Estimated by a model fitted to DFT

Calculations on P at an In site paired with Ti in place of one In atom in bixbyite In2O3 (Ia-3) with surrogate HSE06 (remark: shallow levels aren't counted) yield a location of ε(+3/+1) above the valence band edge of 2.3 eV. Calculations on the B_Si-N_i pair in 4H-SiC (P63mc) with surrogate HSE06 (remark: shallow levels aren't counted) yield a transition level for 0/-1 relative to the VBM of 2.06 eV. With ML-estimated HSE06, we obtain for C on B's site next to Zr on B's site in BN (F-43m) (remark: shallow levels aren't counted) a transition level above valence band (-1/-2) of 5.37 eV. With ML-predicted HSE06, we obtain for the Fe_i defect directly beside an extra Be atom between lattice sites in silicon (remark: shallow levels aren't counted) a +1/0 level, VBM-referenced of 0.85 eV. With surrogate HSE06, we obtain for a La_Hf substitution next to a Ni atom at an interstitial site in HfO2 (Pca21) (remark: shallow levels aren't counted) a ε(-2/-3) − E_V of 5.46 eV. Calculations on Ag on Al's site next to W on Al's site in θ-Al2O3 with ML-predicted HSE06 (remark: shallow levels aren't counted) yield a ε(+3/+2) referenced to the valence band edge of 0.01 eV. With surrogate HSE06, we obtain for a single Zn interstitial immediately neighbouring B occupying one Zn site in zinc-blende ZnSe (remark: shallow levels aren't counted) a position of the +3/+1 level above the VBM of 1.12 eV. With ML-predicted HSE06, we obtain for the P monovacancy and substitutional As on the In site side by side in zinc-blende InP (remark: shallow levels aren't counted) a transition level above valence band (+1/0) of 1.11 eV. With ML-predicted HSE06, we obtain for Be on Ga's site next to Fe on Ga's site in zinc-blende GaAs (remark: shallow levels aren't counted) a position of the 0/-1 level above the VBM of 0.13 eV. Calculations on the first-neighbour pair formed by F at an interstitial site and Cl substituting for C in diamond with surrogate HSE06 (remark: shallow levels aren't counted) yield a +1/0 ionization level above the VBM of 3.29 eV. With ML-predicted HSE06, we obtain for Fe on Ti's site next to O on Ti's site in rutile TiO2 (remark: shallow levels aren't counted) a ε(-3/-4) referenced to the valence band edge of 3.05 eV. With estimated HSE06, we obtain for the nearest-neighbour configuration of a single Si atom replacing Zr and the Li_i defect in HfZrO4 (Pc) (an ordered alloy) (remark: shallow levels aren't counted) a +1/-1 level, VBM-referenced of 4.85 eV. With ML-estimated HSE06, we obtain for N at an interstitial site and the Ta-on-Ga substitution on neighbouring sites in wurtzite GaN (remark: shallow levels aren't counted) a transition level above valence band (+3/+2) of 0.19 eV. Calculations on Cu on Mo's site next to N on S's site in bulk 2H-MoS2 with estimated HSE06 (remark: shallow levels aren't counted) yield a 0/-1 level, VBM-referenced of 0.34 eV. Calculations on Cd on Zr's site next to interstitial Cl in monoclinic ZrO2 with surrogate HSE06 (remark: shallow levels aren't counted) yield a ε(-1/-2) − E_V of 2.88 eV. With surrogate HSE06, we obtain for P in place of one Zn atom next to an O vacancy in crystalline InGaZnO4, with Ga and Zn ordered in rows (remark: shallow levels aren't counted) a E(+5/+3) − E_VBM of 1.6 eV. Calculations on S at a site normally held by O in the first coordination shell of one K atom in place of a host Be atom in wurtzite BeO with ML-predicted HSE06 (remark: shallow levels aren't counted) yield a transition level for +1/0 relative to the VBM of 2.71 eV. Calculations on a Fe_Ga substitution next to substitutional tantalum on the gallium sublattice in β-Ga2O3 (C2/m) with ML-predicted HSE06 (remark: shallow levels aren't counted) yield a +1/0 ionization level above the VBM of 3.69 eV. With ML-estimated HSE06, we obtain for Ag on Si's site next to Mg on Si's site in HfSiO4 (I41/amd) (remark: shallow levels aren't counted) an energy of the -1/-2 transition above the valence band top of 2.08 eV. Calculations on Nb replacing an Al atom paired with the La vacancy in rhombohedral LaAlO3 (R-3c) with ML-HSE06 (remark: shallow levels aren't counted) yield a thermodynamic -2/-3 level above the valence band of 4.93 eV. Calculations on the V_Cd-O_i complex in zinc-blende CdTe with ML-HSE06 (remark: shallow levels aren't counted) yield a -1/-2 level relative to the VBM of 0.77 eV. With ML-HSE06, we obtain for a single Sc atom replacing Al with Co at an interstitial site as its nearest neighbour in wurtzite AlN (remark: shallow levels aren't counted) a +1/0 charge-state transition energy above the VBM of 4.32 eV. Calculations on a complex of Na substituting for Si and C occupying one Si site at nearest-neighbour separation in alpha-quartz SiO2 with ML-estimated HSE06 (remark: shallow levels aren't counted) yield a +2/+1 thermodynamic level (from VBM) of 0.46 eV. With ML-predicted HSE06, we obtain for the As_O-V_Mg complex in MgO (Fm-3m) (remark: shallow levels aren't counted) a 0/-1 ionization level above the VBM of 2.47 eV.